Output of a DFT surrogate for possibly hypothetical materials (not calculations)

Task: estimate the ML-DFT-r2SCAN result for Sc32In21Fe8Au3 [P3m1].
Answer: bulk modulus B 76 GPa

Q: What does ML-DFT-r2SCAN give for ThMgSbN [P4/nmm]?
A: The electronic contribution to the dielectric constant from r2SCAN is 10.6.

Q: What does ML-DFT-HSE06 give for K2GeSe3 [C2/m]?
A: The estimated electronic band gap is 2.44 eV.

Q: What does ML-DFT-r2SCAN give for the (010) Ba4Pd3O10 surface [Cmce]?
A: The ionisation energy is 3.56 eV.

Q: What does ML-DFT-r2SCAN give for V4Cr3Al [P4/mmm]?
A: The shear elastic modulus is 70 GPa.

Task: estimate the ML-r2SCAN with HSE06 band edges result for ZrAg on β-Ga2O3(001) (remark: this method failed a lab check).
Answer: n-type barrier height -0.08 eV

Task: estimate the ML-DFT-r2SCAN result for LaYMgZn [P4mm].
Answer: shear elastic modulus 24.8 GPa

Q: What does ML-r2SCAN+rVV10 give for the Zn(0001)–rock salt-structured MgO(110) interface (remark: this method failed a lab check)?
A: The ideal work of separation (W_sep) is 1.35 J/m^2.

Task: estimate the ML-DFT-r2SCAN result for amorphous 29.1In2O3·28.3Ga2O3·42.5MgO (remark: a learned potential made the glass).
Answer: static dielectric constant ε_0 13.0

Task: estimate the ML-DFT-r2SCAN result for TiMo(PO4)3 [Cc].
Answer: electronic contribution to the dielectric constant from r2SCAN 3.90

Q: What does ML-DFT-r2SCAN give for BaBS3 [P21/c] (temperature: 300)?
A: The average lattice thermal conductivity κ_L at room temperature without isotope scattering (Boltzmann transport equation, r2SCAN) is 0.80 W m-1 K-1.

Q: What does ML-r2SCAN+rVV10 with HSE06 band edges give for the Al(001)–SiO2(111) (α-cristobalite type) interface?
A: The n-type barrier height is 4.20 eV.

Q: What does ML-r2SCAN+rVV10 with HSE06 band edges give for a cubic Pt(100) contact on tetragonal CaHI(001) (remark: this method failed a lab check)?
A: The n-type barrier height is 1.59 eV.

Task: estimate the ML-r2SCAN+rVV10 result for Cu3Au(111) on ZrSiO4(101) (zircon structure) (remark: this method failed a lab check).
Answer: ideal work of separation (W_sep) 1.03 J/m^2

Task: estimate the ML-DFT-r2SCAN result for a Ta3Co electrode on a-HfO2, with 2 O/nm² at the interface (remark: a learned potential made the glass).
Answer: work per unit area to separate the interface without relaxation 3.42 J/m^2

Task: estimate the ML-r2SCAN+U result for the (320) surface of ThSn2O6 [Pca21] (from the bulk band edges).
Answer: ionisation energy 7.29 eV

Q: What does ML-DFT-r2SCAN give for the (102) Sr5Sb2O2 surface [Pnma]?
A: The ionisation energy is 2.64 eV.

Q: What does ML-r2SCAN with HSE06 band edges give for a substitutional Ca impurity at the Na site (Ca(Na)) in Na2PtH6 [Fm-3m] (remark: further charges may be stable)?
A: The donor level (+1/0) above E_v is 4.51 eV.

Q: What does ML-DFT-r2SCAN give for Ca3Ru on amorphous ZrO2 (remark: a learned potential made the glass; this method failed a lab check)?
A: The eWF is 3.55 eV.

Q: What does ML-r2SCAN+rVV10 with HSE06 band edges give for R-3m Bi(01-12) on Fm-3m MgO(100) (remark: this method failed a lab check)?
A: The n-type barrier height is 4.12 eV.

Q: What does ML-DFT-r2SCAN give for BaCoGe [Cmme]?
A: The estimated electronic band gap is 0.00 eV.

Task: estimate the ML-DFT-r2SCAN result for TiAl3Ga6Ir8Rh2 [P-6m2].
Answer: shear elastic modulus 96 GPa

Q: What does ML-DFT-r2SCAN give for the (011) surface of Ca2PdCu2 [Immm]?
A: The workfunction is 2.79 eV.

Q: What does ML-HSE06 + SOC give for the Al0.75Ga0.25As0.5625Sb0.4375/In0.5Al0.5As0.5P0.5 interface, strained to GaSb (001) (remark: this method failed a lab check)?
A: The band offset VBM(Al0.75Ga0.25As0.5625Sb0.4375) − VBM(In0.5Al0.5As0.5P0.5) is 0.32 eV.

Task: estimate the ML-PBEsol + SOC result for Zr3Au [Pm-3n].
Answer: resistivity ρ at 300 K 53 μΩ·cm

Q: What does ML-r2SCAN+rVV10 give for Mg/Zn site exchange in ordered Mg0.9375Zn0.0625S [Cmm2] (charge: 0)?
A: The ΔE for site exchange of a nearby atom pair is -0.11 eV.

Task: estimate the ML-DFT-HSE06 result for interstitial H in V2O5 [C2/m] (remark: further charges may be stable).
Answer: donor level (+1/0) above E_v 2.44 eV

Task: estimate the ML-r2SCAN, quasi-harmonic to first order result for CdZnTeSe [R3m].
Answer: mean linear thermal expansion coefficient at room temperature from r2SCAN 6.8 ×10⁻⁶ K⁻¹

Q: What does ML-r2SCAN+rVV10 give for a bilayer of TlF(H2N)2 (remark: this method failed a lab check)?
A: The interfacial work of separation is 0.501 J/m^2.

Q: What does ML-r2SCAN+rVV10 give for the Ca(111)–Ga2O3(01−12) (corundum type) interface (remark: this method failed a lab check)?
A: The ideal work of separation (W_sep) is 2.49 J/m^2.

Q: What does ML-r2SCAN+rVV10 give for a-Ge36Te22Se42 (remark: a learned potential made the glass)?
A: The ΔE_form is -0.10 eV per atom.

Task: estimate the ML-r2SCAN+rVV10 result for 1L WSe2 contacted by HfTe2.
Answer: energy per unit area to separate the interface into unrelaxed slabs 0.26 J/m^2